Formula, Symmetry, Case, Functional, Remark, Result
monoclinic Rb2CaPaSe4, "P2/m, no. 10", -, ML-HSE06 hybrid DFT, -, predicted E_gap 2.23 eV
a-(Ga0.68La0.32)2O3, -, -, ML-r2SCAN meta-GGA, a learned potential made the glass, total dielectric constant (electronic + ionic) 15.7
rhombohedral HgInAsS, "R3m, no. 160", "neutral sulfur vacancy (VS), S-rich", ML-r²SCAN+rVV10, -, formation enthalpy 1.88 eV
MoSO4, Cmcm, "(010) surface, from the bulk band edges", ML-r²SCAN+U, -, VBM depth below vacuum 6.68 eV
orthorhombic MnFe3B4, "Pmm2, no. 25", -, ML-DFT (PBEsol), -, bulk resistivity at room temperature 30.1 μΩ cm
amorphous As84Sc7Mg5Al4 oxynitride with 23% N, -, -, ML-r2SCAN meta-GGA, a learned potential made the glass, predicted gap with tail states 2.65 eV
monoclinic Ga4GeO8, "C2/m, no. 12", "neutral oxygen vacancy (VO), O-rich", ML-HSE06 hybrid DFT, -, formation enthalpy 4.33 eV
a-SiO2/a-HfO2 interface with ZrO_x interlayer (Zr dose 10.9×10¹⁴ cm⁻²), -, -, ML-r2SCAN meta-GGA, a learned potential made the glass; this method failed a lab check; the HfO2 is largely crystalline, threshold-voltage change (ΔV_TH) -0.091 V
"a-Sb-Se (26 at.% Se, balance Sb)", -, -, ML-r²SCAN+rVV10, a learned potential made the glass, formation energy per atom (E_form) 0.01 eV/atom
P6/mmm LaCu2(0001) on I-42d CuBS2(101), -, -, ML-r²SCAN+rVV10, this method failed a lab check, interface separation energy 2.02 J m⁻²
rhombohedral W4AlC3, "R3, no. 146", -, ML-r2SCAN meta-GGA, -, mean linear CTE at 300 K 5.3 ×10⁻⁶ K⁻¹
orthorhombic CoFe2N3, "Imm2, no. 44", -, ML-DFT (PBEsol), -, G 66 GPa